formula	functional	remark	effective gate work function φm,eff [eV]
BaCo/amorphous Al2O3 interface, with 2 interfacial O atoms per nm²	ML-r²SCAN	a learned potential made the glass; this method failed a lab check	3.09